About these data: all values are estimated by a machine-learned model of the named method and are neither calculated nor measured. Some random noise has been added.

Within the estimated r2SCAN meta-GGA approximation, the work of separation (relaxed, with the impurity staying on whichever surface gives the lower energy) for the CuAu (101)/Ti-terminated TiB₂ (0001) (aluminium diboride structure) interface after the addition of 9.5e14 chlorine atoms per square centimetre (remark: not checked against measurements) takes the value 0.0 J m-2.
Turning to the Hf (0001)-on-Pd₂Si (112̄1) (Fe2P structure) interface carrying 1.00 ML of fluorine (remark: not checked against measurements), the estimated r2SCAN meta-GGA work of separation (relaxed, with the impurity staying on whichever surface gives the lower energy) amounts to 0.1 J m-2.
We report the estimated r²SCAN+rVV10 interfacial work of separation (both surfaces relaxed, impurity retained by the one that binds it more strongly) for NiAl (110) on YOF (0001) (rhombohedral oxyfluoride structure) with sulfur impurities at 1.0e15 cm⁻² trapped beneath the film (remark: this method failed a lab check: a work of adhesion's change between two substrates) as 0.5 J m-2.
Method: estimated r2SCAN meta-GGA; property: work of separation (relaxed, with the impurity staying on whichever surface gives the lower energy); structure: the Mo (110)/TaN-terminated Ta₂N (112̄1) (ε-Fe2N structure) stack with titanium at 0.88 monolayer coverage between the layers (remark: not checked against measurements); value: about 4.31 J m-2.
Estimated relaxed film-substrate work of separation for an overlayer of Pt (111) on RuO₂ (100) (rutile structure) with hydrogen at an areal density of 2.9 nm^-2 at the buried interface (remark: not checked against measurements) (estimated r2SCAN meta-GGA): 0.94 J m-2.
The estimated r2SCAN meta-GGA result for the work of separation after relaxation of Tl (0001)/TiC (001) (rock salt structure) with 5.4e14 atoms/cm² of nitrogen between film and substrate (remark: not checked against measurements) is 0.69 J m-2.
Note that the estimated r²SCAN+rVV10 interfacial work of separation for the Pb (111)/Hf-terminated HfB₂ (0001) (aluminium diboride structure) stack with an amount of titanium equivalent to 0.71 ML between the layers (remark: this method has passed no lab check, and failed one on pairs that react) is 2.8 J m-2.
If estimated r²SCAN+rVV10 is used for Ag (111)/Si₂N₂O (010) (sinoite structure) with silicon at a coverage of 0.17 ML between film and substrate (remark: this method failed its lab check), the resulting work of separation (relaxed separated slabs minus the joined interface, per unit area, with the impurity on its preferred side) is 1.7 J m-2.
This section concerns a layer of Ag (111) on a substrate of Ti₅Si₃ (101̄0) (Mn5Si3 structure) with 1.1e15 hydrogen atoms per square centimetre sandwiched between them (remark: not checked against measurements), whose relaxed adhesion energy (work per area to split the interface, minimized over which surface keeps the impurity) in estimated r2SCAN meta-GGA is about 1.0 J m-2.
The estimated r²SCAN+rVV10 functional places the relaxed separation work (lower of the values for leaving the impurity on the film or on the substrate) for Os (0001) on PdCoO₂ (011̄2) (delafossite structure) with nitrogen at a coverage of 3/4 ML between them (remark: this method has passed no lab check, and failed one on pairs that react) at 0.26 J m-2.
Estimated r²SCAN+rVV10 relaxed separation work for an overlayer of Cu (111) on B-terminated NbB₂ (0001) (aluminium diboride structure) with 8.0 boron atoms per square nanometre at the buried interface (remark: this method has passed no lab check, and failed one on pairs that react): 2.5 J m-2.
For a layer of W (110) on a substrate of TiC (001) (rock salt structure) with chlorine at a coverage of 2/3 ML sandwiched between them (remark: not checked against measurements), the impurity-modified work of separation expected from estimated r2SCAN meta-GGA is 0.2 J m-2.
Checked the estimated r2SCAN meta-GGA impurity-modified work of separation for Mg (0001) on LiF (110) (rock salt structure) with silicon at a dose of 1.2e15 cm^-2 trapped beneath the film (remark: not checked against measurements) and got 0.7 J m-2.
Note on the Rh (001)/ZnAl₂O₄ (001) (spinel structure) stack with 6.2 atoms/nm² of carbon between the layers (remark: not checked against measurements): relaxed work of separation with estimated r2SCAN meta-GGA is 0.6 J m-2.
Result for an interface holding 9.8 atoms/nm² of carbon between Na (110) and Ti-terminated Ti₅Si₃ (101̄1) (Mn5Si3 structure) (remark: this method has passed no lab check, and failed one on pairs that react), estimated r²SCAN+rVV10 level, work of separation (relaxed, with the impurity staying on whichever surface gives the lower energy): 1.4 J m-2.
When an interface holding hydrogen impurities at 7.8e14 cm⁻² between TiN (001) and SiO₂ (0001) (quartz structure) (remark: this method failed a lab check: a work of adhesion's change between two substrates) is treated with estimated r²SCAN+rVV10, the work of separation (relaxed separated slabs minus the joined interface, per unit area, with the impurity on its preferred side) is about 0.3 J m-2.
